Surrogate-model predictions

ML-HSE06 gives the nearest-neighbour pair of Y occupying one Ga site and Be on the Ga sublattice in wurtzite GaN a binding energy when E_F lies at the conduction band's bottom of 0.2 eV.